ML-r²SCAN+rVV10 with HSE06 band edges predicts that S (10-10) [P3<sub>1</sub>21] with a cubic HfN (100) overlayer (remark: this method failed a lab check) has a Φ<sub>Bn</sub> of 1.36 eV.
ML-r²SCAN+rVV10 with HSE06 band edges predicts that rhombohedral Ba<sub>3</sub>As<sub>2</sub>O<sub>8</sub> (0001) with a cubic YSe (100) overlayer (remark: this method failed a lab check) has a Φ<sub>Bn</sub> of 0.62 eV.